junction between AlSb and In0.3125Al0.6875P, pseudomorphic on GaAs(001)
functional: ML-HSE06+SOC
remark: this method failed a lab check
band offset CBM(second layer) − CBM(first layer): 0.06 eV

InGeAsO6 in P-31c
functional: ML-r2SCAN+U+rVV10
elastic shear modulus: 102 GPa

amorphous Ti-doped SiO2 (22 cation % Ti)
functional: ML-r2SCAN+rVV10
remark: a learned potential made the glass
density: 2.42 g/cm^3

Na2AgSb in Cmcm, No. 63
functional: ML-r2SCAN+rVV10
remark: without LO-TO splitting
highest-frequency Γ mode without LO–TO splitting: 212 1/cm

Y13C62 in P-1, No. 2, (211)-oriented surface
functional: an ML model of the study of adsorption in HSE06 (starting from r2SCAN+rVV10's structures)
HSE06 ΔE_ads(O): -1.22 eV

ZnPtV2O8 in C2/m, No. 12
functional: ML-r2SCAN+U
bulk modulus B_0: 87 GPa

amorphous SiBaLaON (21.7 at.% Si, 14.9 at.% Ba, 3.6 at.% La, 52 at.% O and 7.8 at.% N)
functional: ML-r2SCAN with HSE06's shift
remark: a learned potential made the glass; this method failed a lab check
predicted Tauc optical gap: 5.04 eV

Ca2AgSb in P3m1, No. 156, silicon replacing antimony
functional: ML-HSE06 hybrid DFT
remark: further charges may be stable
(0/-) acceptor level above the valence band: 0.00 eV

InSb (111)A [F-43m] contacted by Ir (110) [Fm-3m]
functional: ML-r2SCAN+rVV10 with HSE06 band edges
remark: this method failed a lab check
E_c − E_F at the interface: -0.03 eV

Ba2ZrO4 (001) [I4/mmm] contacted by SrRuO3 (010) [Pnma]
functional: ML-r2SCAN+rVV10 with HSE06 band edges
remark: this method failed a lab check
E_c − E_F at the interface: 1.74 eV

Ca2Sn in Pnma, No. 62, calcium interstitial
functional: ML-r2SCAN with HSE06 band edges
remark: further charges may be stable
(+/0) donor level above the valence band: 0.37 eV

CaCuSbS3 in Pmn21, No. 31, (100)-oriented surface
functional: ML-r2SCAN+rVV10
γ_surf: 0.55 J/m²

SnMoS4 in Cmm2, No. 35, neutral tin vacancy, tin-rich environment
functional: ML-r2SCAN+rVV10
E_form: 3.32 eV

amorphous In20Se65Te15
functional: ML-r2SCAN with HSE06's shift
remark: a learned potential made the glass; this method failed a lab check
predicted Tauc optical gap: 1.03 eV

ZnGeSiO5 in P21, No. 4
functional: ML-r2SCAN+rVV10, quasi-harmonic to first order
average linear CTE at room temperature (r2SCAN): 4.7 ×10⁻⁶ K⁻¹

Cs16Na16Ga3Sb in I-42m, No. 121
functional: ML-r2SCAN meta-GGA
predicted band-gap energy: 0.00 eV

Y3Pd4B4C3 in I4/mmm, No. 139, B and Pd on each other's sites, charge: 0
functional: ML-r2SCAN meta-GGA
ΔE for site exchange of a nearby atom pair: 3.02 eV

Al2SiSe in I-42d, No. 122, (110)-oriented surface
functional: ML-r2SCAN meta-GGA
ionization potential: 5.28 eV

orthorhombic perovskite ScCrO3, (101)-oriented surface
functional: an ML model of the study of adsorption in HSE06 (starting from r2SCAN's structures)
ΔE_ads(H2O) at the HSE06 level: -1.22 eV

amorphous tungsten lanthanum germanium oxide (W0.49La0.47Ge0.04O2.255)
functional: ML-r2SCAN+rVV10
remark: a learned potential made the glass
density: 6.27 g/cm^3

junction between β-Al0.25In0.5Ga1.25O3 and β-Al1.25In0.5Ga0.25O3, pseudomorphic on β-Al0.5In0.5GaO3(−201)
functional: an ML model of a dielectric-dependent hybrid+SOC
remark: this method failed a lab check
band offset VBM(first layer) − VBM(second layer): 0.31 eV

Ca2Nb2O7 in C2/m, No. 12, (110)-oriented surface, from the bulk band edges
functional: ML-r2SCAN meta-GGA
ionization potential: 7.49 eV

Ac7Mn3Sb14Cl36 in P21/c, No. 14
functional: ML-r2SCAN+rVV10
conduction-band effective mass: 2.37 m_0

amorphous Te-As-B (28 at.% As and 26 at.% B, balance Te)
functional: ML-r2SCAN+rVV10
remark: a learned potential made the glass
formation energy relative to the pure elements: 0.06 eV atom⁻¹

GaS (0001) [P63/mmc]/InP (111)B [F-43m] heterojunction
functional: ML-r2SCAN+rVV10 with HSE06 band edges
band offset VBM(film) − VBM(substrate): -1.39 eV

Re2As in Pnma, No. 62, (100)-oriented surface
functional: ML-r2SCAN meta-GGA
γ_surf: 1.48 J/m²

Ca2LaCu9 in R-3m, No. 166
functional: ML-r2SCAN meta-GGA
predicted band-gap energy: 0.00 eV

NaInSe2 (10-14) [R-3m]/CuInSe2 (101) [I-42d]
functional: ML-r2SCAN+rVV10
remark: this method failed a lab check
work of separation W_sep: 0.42 J/m²

MoIr/CdTe (001) interface
functional: ML-r2SCAN with HSE06 band edges
remark: this method failed a lab check
E_c − E_F at the interface: 0.58 eV

SrSn2S3 in Immm, No. 71
functional: ML-r2SCAN+rVV10
elastic shear modulus: 30.0 GPa

MgI2 (0001) [P-3m1]/CuGaSe2 (101) [I-42d] heterojunction
functional: ML-r2SCAN+rVV10 with HSE06 band edges
band offset VBM(film) − VBM(substrate): -1.28 eV

amorphous Sr0.7Mg0.3O1 on 4H-SiC
functional: ML-r2SCAN with hybrid band edges
remark: a learned potential made the glass; this method failed a lab check
band offset CBM(insulator) − CBM(semiconductor): -0.37 eV